| Compound | Symmetry | Case | Functional | Remark | Result |
|---|---|---|---|---|---|
| SbTe4As7O28 | C2/m | neutral O vacancy, O-rich | ML-r²SCAN+U | - | defect formation enthalpy ΔHf 1.90 eV |
| Zn0.625Mg0.375S/Hg0.1875Zn0.375Mg0.4375S0.4375Se0.5625 heterojunction, pseudomorphic on Al0.375Ga0.625P(001) | - | - | ML-HSE06 + spin-orbit coupling | this method failed a lab check | VBM of Zn0.625Mg0.375S relative to Hg0.1875Zn0.375Mg0.4375S0.4375Se0.5625 -0.70 eV |
| Au | Fm-3m | dilute Sb solute | ML-DFT-r2SCAN | - | solution energy E_sol (elemental solute reference) 0.60 eV |
| cubic BaS(100)/orthorhombic Al4CO4(010) stack | - | - | ML-r²SCAN+rVV10 with HSE06 band edges | - | VBM of BaS relative to Al4CO4 2.00 eV |
| film of orthorhombic ZrSi(001) on cubic GaAs(110), coincidence cell 4 | - | - | ML-r²SCAN+rVV10 | this method failed a lab check | ideal work of separation 1.44 J m⁻² |
| Rh(111) on CeO2(111) (fluorite structure) | - | - | ML-r²SCAN+rVV10 with HSE06 band edges | - | electron Schottky barrier 0.90 eV |
| I4/mmm NbPd3(112) on Pnma SnSe(100) | - | - | ML-r²SCAN+rVV10 with HSE06 band edges | this method failed a lab check | electron Schottky barrier 0.14 eV |
| Sr2Al7Ge | P4mm, #99 | - | ML-DFT-r2SCAN | - | plasma energy 4.57 eV |